# ML estimates (not calculations)

orthorhombic La-Au-Ni compound LaAuNi [Imma] was studied in ML-r2SCAN+rVV10, where its bulk elastic modulus equals 105 GPa.